ML-r2SCAN+U+rVV10 gives NiCd2I6 (P-31m) a mean electron mass of 5.8 electron masses.
ML-r2SCAN+rVV10 with HSE06 band edges predicts that zinc(0001) deposited on tin dioxide (110) has an electron barrier of -0.43 eV.
ML-r2SCAN+D3 gives amorphous As10Sb15Te45Se30 (remark: a learned potential made the glass) a predicted gap without tail states of 1.02 eV.
ML-HSE06 gives nitrosyl fluoride (NOF) (P21/m) a predicted band gap of 4.87 eV.
ML-HSE06+SOC predicts that the interface of AlGaP (Al fraction 0.25) with AlGaP (Al fraction 0.875) on a (001) GaP substrate (remark: this method failed a lab check) has an electron barrier from the first layer into the second of -0.40 eV.
ML-r2SCAN with HSE06 band edges predicts that the gallium nitride (10-10)/Zr2Ag interface (remark: this method failed a lab check) has an electron barrier of 0.66 eV.
ML-r²SCAN predicts that an amorphous SiO2/HfO2 gate stack with 75% Ba–25% Ho oxide dipole layer (remark: a learned potential made the glass; this method failed a lab check; the HfO2 is largely crystalline) has a threshold shift of -1.149 V.
ML-r²SCAN gives a (010) slab of Hf3AlN5 (C2/m) (from the bulk band edges) an ionization potential of 4.39 eV.
ML-r²SCAN predicts that FeBiBa4O8 (Cmmm) has an energy of formation of -2.34 eV per atom.
ML-r²SCAN gives CuNiSrSi2 (I-4m2) a plasma frequency of 5.34 eV.
ML-r2SCAN+rVV10 predicts that HfMgNa2Te4 (P2/m) has an energy of formation of -1.07 eV per atom.
ML-r2SCAN+rVV10 with HSE06 band edges gives substitutional nitrogen on the silicon site in silicon disulfide (SiS2) (P21/c) (Δμ at the growth limit of lowest defect ΔH_f) (remark: further charges may be stable) a formation energy with Fermi level in mid gap of 3.55 eV.
ML-r2SCAN+rVV10 predicts that PdRb2BrCl3 (P21/m) (300 K) has an isotopically pure lattice thermal conductivity of 0.55 W/(m K).
ML-HSE06+SOC gives AlAs/Si0.09375Ge0.78125Sn0.125 on GaAs(001) (remark: this method failed a lab check) an electron barrier from the first layer into the second of -0.03 eV.
ML-r²SCAN gives amorphous Si68Ta18La14 oxynitride with 19% N (remark: a learned potential made the glass) a formation energy of -2.62 eV/atom.
ML-r2SCAN with HSE06 band edges predicts that RhGa on Ga2AsSb(001) (remark: this method failed a lab check) has an electron barrier of 0.16 eV.